| Formula | Space group | Functional | States at the Fermi level [per eV per atom] |
|---|---|---|---|
| Ca4Mn5Zn4PtRh6 | R3m, no. 160 | ML-r2SCAN | 0.37 |
| Zr5V5Ge6 | Amm2, no. 38 | ML-r2SCAN | 0.44 |
| ordered Mg0.1875Zn0.8125 | Amm2, no. 38 | ML-r2SCAN | 0.28 |
| Co4RhRu3 | C2/m | ML-r2SCAN | 1.0 |